Surrogate-model predictions

We ran ML-HSE06 on S(i) [-2] in Y3Al5O12 (garnet) and found that its migration barrier is 1.13 eV.
When I(i) carrying total charge +3 in bixbyite Sc2O3 is calculated with ML-estimated r2SCAN, the activation energy for migration is 1.91 eV.
When the +4 state of C in interstitial configuration in tetragonal ZrO2 is calculated with ML-r2SCAN, the migration enthalpy is 1.37 eV.
We ran ML-predicted r2SCAN on Fe atom at an interstitial site in the +2 charge state in YF3 (orthorhombic) and found that its migration energy is 1.5 eV.
We ran ML-r2SCAN on mobile interstitial Ta [+5] in GaP (zinc-blende) and found that its activation energy for migration is 2.68 eV.
We ran ML-predicted r2SCAN on the +4 state of interstitial Hf in BeO (P63mc) (wurtzite) and found that its migration barrier is 2.71 eV.
We ran ML-HSE06 on interstitial Mo diffusion in HfSiO4 (I41/amd) (zircon-type, charge 0) and found that its diffusion barrier is 0.85 eV.
When Sr on the Ga site paired with a Ga vacancy with charge -4 in Ga2O3 (C2/m) (β-phase) is calculated with ML-HSE06, the activation energy for migration is 2.32 eV.